Approximate values from a learned model for known or invented materials (not simulated directly)

Formula, Space group, Functional, Result
(101) Sr6Li2TaAl4Ir6 surface, "P1, triclinic", ML-r2SCAN, work function 2.57 eV
TaV12Ti3, "Pmmm, orthorhombic", ML-r2SCAN, predicted band gap 0.00 eV
Sc2Au2Hg, "C2/c, monoclinic", ML-r2SCAN, energy of formation -0.67 eV/atom
double perovskite Ca2ScTaO6, -, ML-r2SCANh, electronic permittivity 4.10